Output of a DFT surrogate for known or invented materials:

Crystal	Symmetry	Case	Method	Thermal-conductivity-weighted median phonon group velocity [km/s]
monoclinic cadmium metaarsenate	#15	temp. 300 K	ML-DFT (r2SCAN)	2.11
trigonal BaSr$_2$Sb$_2$	#164	temp. 300 K	ML-r2SCAN+rVV10	1.71
monoclinic YHo$_3$Br$_4$O$_8$	#9	temp. 300 K	ML-DFT (r2SCAN)	2.10
Ca2TiZrSi2O10	P-1	at 300 K	ML-DFT (r2SCAN)	3.36
triclinic Sr$_3$Sc$_2$O$_5$F$_2$	#2	temp. 300 K	ML-DFT (r2SCAN)	2.85
orthorhombic SrCuScSe$_3$	#63	temp. 300 K	ML-DFT (r2SCAN)	2.11
orthorhombic PbGe$_2$Te$_3$	#36	temp. 300 K	ML-r2SCAN+rVV10	1.203
trigonal SrCa$_2$Sb$_2$	#164	temp. 300 K	ML-r2SCAN+rVV10	2.07